Properties predicted by machine learning.

Calculations on BaCaO2 (R3) with ML-r2SCAN meta-GGA yield a G-modulus of 22.8 GPa.
Calculations on Si2Ag9Sb3Se4S12 (P2/c) with ML-r2SCAN+rVV10 yield a G-modulus of 13.0 GPa.
With ML-r2SCAN meta-GGA, we obtain for Dy5S4 (R-3m) a G-modulus of 40.6 GPa.
With ML-r2SCAN meta-GGA, we obtain for Li2Sn2Ge7BSbS16 (P-1) a G-modulus of 12.4 GPa.
Calculations on YMn2BiTe4 (Immm) with ML-r2SCAN+rVV10 yield a G-modulus of 23.3 GPa.
Calculations on Ti3Cu12Pt8Au (P4/mmm) with ML-r2SCAN meta-GGA yield a G-modulus of 71 GPa.
Calculations on B3PO6 (P212121) with ML-r2SCAN+rVV10 yield a G-modulus of 9.6 GPa.
With ML-r2SCAN meta-GGA, we obtain for Ca2NiPtGe4 (Amm2) a G-modulus of 36.6 GPa.
Calculations on Sr8In7Ga16SiSn8 (Imm2) with ML-r2SCAN meta-GGA yield a G-modulus of 18.7 GPa.
With ML-r2SCAN+rVV10, we obtain for SmSb3S6 (P21/m) a G-modulus of 18.8 GPa.
With ML-r2SCAN meta-GGA, we obtain for LaNi4Al6 (P-6m2) a G-modulus of 67 GPa.
Calculations on Nb5Ga (Cmmm) with ML-r2SCAN meta-GGA yield a G-modulus of 51 GPa.